Estimates for ideal, clean interfaces

Q: What does ML-predicted r2SCAN+rVV10 give for MoP (10-10) deposited on PdCoO2 (0001)?
A: The separation work is 4.82 J/m^2.

Q: What does ML-predicted r2SCAN+rVV10 give for YCu5 (11-21) deposited on CuAl2 (110)?
A: The separation work is 2.88 J/m^2.

Q: What does ML-predicted r2SCAN+rVV10 give for Pnma YAlO3(100) on R-3m NaInSe2(01-12)?
A: The separation work is 0.71 J/m^2.

Q: What does ML-predicted r2SCAN+rVV10 give for F-43m AgI(110) on I-42d CuInTe2(001)?
A: The separation work is 0.21 J/m^2.

Task: estimate the ML-predicted r2SCAN+rVV10 result for Pm-3n V3Sb(111) on P63/mmc Al5C3N(0001) (remark: this method failed a lab check: work of separation).
Answer: separation work 2.62 J/m^2

Q: What does ML-predicted r2SCAN+rVV10 give for GaAs (100) deposited on PbClF (001)?
A: The separation work is 0.5 J/m^2.

Q: What does ML-predicted r2SCAN+rVV10 give for I4/mmm Pt2Si(112) on F-43m BeTe(100) (remark: this method failed a lab check: work of separation)?
A: The separation work is 1.59 J/m^2.

Task: estimate the ML-predicted r2SCAN+rVV10 result for Zn2SnO4 (001) [spinel (100)] deposited on BaZnO2 (01-12).
Answer: separation work 1.94 J/m^2

Task: estimate the ML-predicted r2SCAN+rVV10 result for Fm-3m Ag(111) on Pmmn TaNi3(100).
Answer: separation work 2.99 J/m^2

Task: estimate the ML-predicted r2SCAN+rVV10 result for I-42m Cu2CdGeTe4(001) on P4/nmm SrTiN2(001).
Answer: separation work 0.61 J/m^2

Task: estimate the ML-predicted r2SCAN+rVV10 result for DyH2 (111) deposited on A15 W (111).
Answer: separation work 3.25 J/m^2

Task: estimate the ML-predicted r2SCAN+rVV10 result for Pnma LaLuO3(100) on Cc BiScO3(010).
Answer: separation work 2.44 J/m^2